Surrogate-model predictions

The Sc_Ti–Cu_i complex in anatase TiO2 was studied in ML-estimated HSE06, where its binding energy (positive if they attract) (Sc_Ti(-1) + Cu_i(+1) → Sc_Ti–Cu_i(0)) equals 0.17 eV.
The S_N–H_i complex in Si2N2O (space group Cmc21) was studied in ML-HSE06, where its binding energy (positive if they attract) (S_N(+1) + H_i(+1) → S_N–H_i(+2)) equals -0.68 eV.
The V_B–Na_i complex in h-BN (space group P63/mmc) was studied in ML-predicted HSE06, where its binding energy (positive if they attract) (Fermi level at the conduction band's bottom) equals 5.29 eV.
Within ML-predicted HSE06, the Ga_Si–Fe_i complex in zinc-blende Si0.5Ge0.5 (atomically ordered alloy) is found to have a binding energy (positive if they attract) (Ga_Si(-1) + Fe_i(+1) → Ga_Si–Fe_i(0)) of 0.41 eV.
Within ML-estimated HSE06, Al on Si's site next to C on O's site in HfSiO4 (space group I41/amd) is found to have a binding energy (positive if they attract) (Al_Si(-1) + C_O(+3) → Al_Si–C_O(+2)) of 2 eV.
Within estimated HSE06, Ga on Si's site next to Ge on C's site in 4H-SiC (space group P63mc) is found to have a binding energy (positive if they attract) (Ga_Si(0) + Ge_C(+1) → Ga_Si–Ge_C(+1)) of 0.86 eV.
As on O's site next to Y on Zr's site in HfZrO4 (space group Pc) (an ordered alloy) was studied in ML-predicted HSE06, where its binding energy (positive if they attract) (Fermi level at mid-gap) equals -0.2 eV.
The Mo_La–V_Al complex in rhombohedral LaAlO3 was studied in estimated HSE06, where its binding energy (positive if they attract) (Mo_La(+3) + v_Al(-1) → Mo_La–v_Al(+2)) equals 1.18 eV.
Within estimated HSE06, Cl on O's site next to P on Zr's site in monoclinic ZrO2 (space group P21/c) is found to have a binding energy (positive if they attract) (Cl_O(0) + P_Zr(-3) → Cl_O–P_Zr(-3)) of 1.69 eV.
Within ML-HSE06, the As_O–Sn_Hf complex in monoclinic HfO2 is found to have a binding energy (positive if they attract) (As_O(+1) + Sn_Hf(0) → As_O–Sn_Hf(+1)) of 0.58 eV.
Within ML-estimated HSE06, the Re_Ga–O_i complex in wurtzite GaN (space group P63mc) is found to have a binding energy (positive if they attract) (Re_Ga(+3) + O_i(0) → Re_Ga–O_i(+3)) of 0.25 eV.
Within ML-HSE06, the Be_In–Mn_i complex in CuAu-type In0.5Ga0.5As (atomically ordered alloy) is found to have a binding energy (positive if they attract) (Be_In(-1) + Mn_i(+2) → Be_In–Mn_i(+1)) of 0.95 eV.
Within ML-predicted HSE06, Ca on Ga's site next to Mg on Ga's site in β-Ga2O3 (space group C2/m) is found to have a binding energy (positive if they attract) (Ca_Ga(0) + Mg_Ga(0) → Ca_Ga–Mg_Ga(0)) of 0.55 eV.
Within estimated HSE06, a vacancy of In next to interstitial C in bixbyite In2O3 (space group Ia-3) is found to have a binding energy (positive if they attract) (Fermi level at the conduction band's bottom) of 4.73 eV.
Lu on Si's site next to interstitial Li in alpha-quartz SiO2 (space group P3221) was studied in estimated HSE06, where its binding energy (positive if they attract) (Lu_Si(-1) + Li_i(-1) → Lu_Si–Li_i(-2)) equals 0.12 eV.
Mg on Ga's site next to interstitial Na in zinc-blende GaP (space group F-43m) was studied in ML-predicted HSE06, where its binding energy (positive if they attract) (Fermi level at the conduction band's bottom) equals 0.48 eV.
Within surrogate HSE06, the S_Ge–C_i complex in Ge-I is found to have a binding energy (positive if they attract) (Fermi level at the conduction band's bottom) of 2.06 eV.
Interstitial H next to interstitial Ni in C (space group Fd-3m) was studied in ML-predicted HSE06, where its binding energy (positive if they attract) (between neutral defects) equals 1.41 eV.
Within ML-estimated HSE06, the Cl_N–Cl_i complex in wurtzite AlN (space group P63mc) is found to have a binding energy (positive if they attract) (Cl_N(+2) + Cl_i(+1) → Cl_N–Cl_i(+3)) of -0.98 eV.
The F_O–Ge_Mg complex in MgO (space group Fm-3m) was studied in surrogate HSE06, where its binding energy (positive if they attract) (Fermi level at mid-gap) equals -0.97 eV.
The N_O–N_O complex in hexagonal La2O3 (space group P-3m1) was studied in ML-estimated HSE06, where its binding energy (positive if they attract) (N_O(0) + N_O(+1) → N_O–N_O(+1)) equals 1.74 eV.
The Re_Cu–H_i complex in Cu2O (space group Pn-3m) was studied in ML-estimated HSE06, where its binding energy (positive if they attract) (between neutral defects) equals 1.15 eV.
Zr on Ca's site next to a vacancy of Ca in CaF2 (space group Fm-3m) was studied in surrogate HSE06, where its binding energy (positive if they attract) (Zr_Ca(+1) + v_Ca(-2) → Zr_Ca–v_Ca(-1)) equals 0.97 eV.
Within ML-estimated HSE06, Ge on Si's site next to Pd on Si's site in diamond cubic Si (space group Fd-3m) is found to have a binding energy (positive if they attract) (Ge_Si(0) + Pd_Si(+2) → Ge_Si–Pd_Si(+2)) of 0.04 eV.
Within ML-predicted HSE06, the In_Ge–Fe_i complex in tetragonal GeO2 is found to have a binding energy (positive if they attract) (In_Ge(-1) + Fe_i(+1) → In_Ge–Fe_i(0)) of 0.59 eV.
The B_Sc–N_i complex in cubic Sc2O3 was studied in surrogate HSE06, where its binding energy (positive if they attract) (B_Sc(0) + N_i(+1) → B_Sc–N_i(+1)) equals 1.7 eV.
Within ML-predicted HSE06, the Cd_i–F_i complex in zinc-blende CdTe is found to have a binding energy (positive if they attract) (between neutral defects) of 2 eV.
The P_B–Se_As complex in cubic BAs (space group F-43m) was studied in ML-estimated HSE06, where its binding energy (positive if they attract) (P_B(+1) + Se_As(+1) → P_B–Se_As(+2)) equals -0.34 eV.
The O_As–P_As complex in zinc-blende GaAs was studied in ML-estimated HSE06, where its binding energy (positive if they attract) (between neutral defects) equals 0.12 eV.
Within ML-predicted HSE06, the V_As–Na_i complex in zinc-blende AlAs (space group F-43m) is found to have a binding energy (positive if they attract) (v_As(-1) + Na_i(+1) + 2 e⁻ → v_As–Na_i(-2)) of 1.23 eV.
The Al_W–V_W complex in tungstenite (WS2) (space group P63/mmc) was studied in ML-estimated HSE06, where its binding energy (positive if they attract) (Al_W(-2) + v_W(-1) → Al_W–v_W(-3)) equals 0.41 eV.
Within surrogate HSE06, the C_Al–W_Al complex in α-Al2O3 (space group R-3c) is found to have a binding energy (positive if they attract) (C_Al(+1) + W_Al(+3) → C_Al–W_Al(+4)) of 0.13 eV.